ZnSn2O5 [Cmcm, No. 63]
functional: ML-r2SCAN+U
hydrostatic bulk modulus: 155 GPa

Ca2SrZn2 [Cmmm, No. 65]
functional: ML-r²SCAN
hydrostatic bulk modulus: 23 GPa

LaAgGa3 [I4mm, No. 107]
functional: ML-r²SCAN
hydrostatic bulk modulus: 80 GPa

PrCu2Si2 [I4/mmm, No. 139]
functional: ML-r²SCAN
hydrostatic bulk modulus: 118 GPa

La4Zn2I5 [Immm, No. 71]
functional: ML-r²SCAN
hydrostatic bulk modulus: 26 GPa

SrCaAgPt [F-43m, No. 216]
functional: ML-r²SCAN
hydrostatic bulk modulus: 52 GPa

ZrCo2B2 [I4/mmm, No. 139]
functional: ML-r²SCAN
hydrostatic bulk modulus: 249 GPa

Mg8IrPt2 [C2/m, No. 12]
functional: ML-r²SCAN
hydrostatic bulk modulus: 72 GPa

Cs2PtI6 [Fm-3m, No. 225]
functional: ML-r2SCAN+rVV10
hydrostatic bulk modulus: 15 GPa

ErZnSb [Pnma, No. 62]
functional: ML-r²SCAN
hydrostatic bulk modulus: 71 GPa

LaCu2VS4 [Ama2]
functional: ML-r²SCAN
hydrostatic bulk modulus: 59 GPa

NaBeInCl4 [P21/m, No. 11]
functional: ML-r2SCAN+rVV10
hydrostatic bulk modulus: 17 GPa

Sc2TaC3 [P-3m1, No. 164]
functional: ML-r²SCAN
hydrostatic bulk modulus: 213 GPa

SrYAs2Rh2 [P4/mmm, No. 123]
functional: ML-r²SCAN
hydrostatic bulk modulus: 85 GPa

Zr4Cu2P8Pd [Pm-3n, No. 223]
functional: ML-r²SCAN
hydrostatic bulk modulus: 138 GPa

UV2O7 [Cmcm, No. 63]
functional: ML-r2SCAN+U
hydrostatic bulk modulus: 112 GPa

AlTa3N4 [Pm-3m, No. 221]
functional: ML-r²SCAN
hydrostatic bulk modulus: 280 GPa

Ti3Cu2In [P4/mmm, No. 123]
functional: ML-r²SCAN
hydrostatic bulk modulus: 122 GPa

Sr3NTe [Pm-3m, No. 221]
functional: ML-r²SCAN
hydrostatic bulk modulus: 47 GPa

Ti3Ni2Rh [P4/mmm, No. 123]
functional: ML-r²SCAN
hydrostatic bulk modulus: 178 GPa

Pd4CuAl5 [P4/mmm, No. 123]
functional: ML-r²SCAN
hydrostatic bulk modulus: 164 GPa

K3Mo2O6F3 [R3m, No. 160]
functional: ML-r²SCAN
hydrostatic bulk modulus: 33 GPa

ordered Mg1.5Zn0.5Rh [P4/mmm, No. 123]
functional: ML-r²SCAN
hydrostatic bulk modulus: 93 GPa

Co2Pd3P [R-3m, No. 166]
functional: ML-r²SCAN
hydrostatic bulk modulus: 180 GPa